At the ML-r2SCAN, against HSE06's band edges level, a Tbᵢ center in AlTaO₄ in P2/c, No. 13 (remark: 4f levels left out) shows a min(ET − EV, EC − ET) for the deepest defect level of 1.56 eV.

At the ML-r2SCAN, against HSE06's band edges level, a Cᵢ center in Cu₂GeSnTe₂S₂ in C2, No. 5 shows a min(ET − EV, EC − ET) for the deepest defect level of 0.219 eV.